Estimates, from a fitted model

Columns: ML-estimated lattice constant [Å]; ML-estimated formation enthalpy [eV/at.]; ML-estimated thermal conductivity [W m⁻¹ K⁻¹]
Mn0.75Fe0.25CoGe (space group P6_3/mmc) 4.620 -0.24 5.9
Cs2TeS3O12 (space group P6_3) 8.00 -1.7 1.0
NiIn1.9Ga0.1O4 (space group Fd-3m) 8.33 -1.7 5.5
Rb2LiCrF6 (space group Fm-3m) 6.82 -3.1 1.5
La3TlC (space group Pm-3m) 5.121 -0.47 3.5
BeCu2Sb2 (space group P4/nmm) 4.383 -0.05 30